Surrogate-model predictions

Formula; Method; Interface separation energy [J/m²]
Tm(10-10) [P6₃/mmc] on top of Ta(110) [Im-3m]; surrogate r²SCAN+rVV10; 3.2